Estimated by a model fitted to DFT

## β-Co (110)/hexagonal TiB2 (10-11) interface
surrogate r2SCAN+rVV10 results
interfacial work of separation: 3.98 J/m²